{"formula": "Pt1 S2 Sc6 Te3", "sg": "C2/m, no. 12", "xc": "ML-r2SCAN meta-GGA", "plasma frequency [eV]": 2.14}
{"formula": "LaMg11Hg", "sg": "C2/m", "xc": "ML-r2SCAN meta-GGA", "estimated band gap [eV]": 0.00}
{"formula": "Na4U2(P2Se6)3", "sg": "P-1", "case": "U vacancy", "xc": "ML-r2SCAN+rVV10 with HSE06 band edges", "remark": "further charges may be stable", "transition level above valence band (0/-1) [eV]": 0.78}
{"formula": "Si66N7H27 glass (density 2.412 g/cm³)", "xc": "ML-r2SCAN+rVV10", "remark": "a learned potential made the glass", "formation energy [eV/atom]": 0.12}